Estimates, from a fitted model

# ML-estimated smallest direct gap [eV]; ML-estimated melting point [K]; ML-estimated volume per atom [Å³/atom]; ML-estimated shear modulus [GPa]; ML-estimated band gap energy [eV]
HoWN3 2.5 1970 13.5 67 1.9
Cs2Cu4Sn3Te8 0.9 857 32 12.8 0.67
NaTlCrBiSe4 1.0 1078 25 21.6 0.53
Eu3Cu2Sb2Se8 1.1 1119 25 20.2 1.1
C0.026Ge0.966Ni0.0064Mg0.0016 0.8 927 22 46.4 0.67
Sr0.96Ca0.04SnO3 4.5 2169 13.1 88 4.3
GeH6C2Se (space group P43212, no. 96) 4.5 328 12.8 4.73 4.0
AgMn(SO4)2 2.0 887 12.5 23.9 2.2